A fitted model's guesses for materials that may not exist

formula, symmetry, method, D(EF) [per eV per atom]
Hf2PdSb3, "P-4m2, tetragonal", ML-r²SCAN, 0.46
YCoTeZn, "Pmma, orthorhombic", ML-r²SCAN, 0.31
La6BiSb2As3, "C2/m, monoclinic", ML-r2SCAN+rVV10, 0.07
As, "Cmce, orthorhombic", ML-r2SCAN+rVV10, 0.015
Y3SnN2, "Cm, monoclinic", ML-vdW-DF-cx, 0.25
Sc5Zn2Cr8Ir5, "P-1, triclinic", ML-r²SCAN, 0.50
Fe3Co8Ge, P-62m, ML-r²SCAN, 0.7
MgNi2Mn, Fm-3m, ML-r²SCAN, 0.37